Neural-network predictions for real and hypothetical materials.

| Crystal | Symmetry | Functional | Formation enthalpy [eV atom⁻¹] |
|---|---|---|---|
| sodium trisulfide | No. 5 | ML-r²SCAN+rVV10 | -0.82 |
| Sr6As2C | No. 14 | ML-r²SCAN+rVV10 | -0.68 |
| Pa6CN2Cl6 | P-62m | ML-r²SCAN | -1.70 |
| Y9ScMnAgPd6 | No. 129 | ML-r²SCAN+rVV10 | -0.61 |
| Ag3B7O13 | No. 66 | ML-r²SCAN+U | -2.05 |
| Y3Ru2Pt | No. 123 | ML-r²SCAN | -0.66 |
| RbNa2PO4 | No. 33 | ML-r²SCAN+U | -2.41 |
| NaBaSnPO6 | No. 216 | ML-HSE | -2.10 |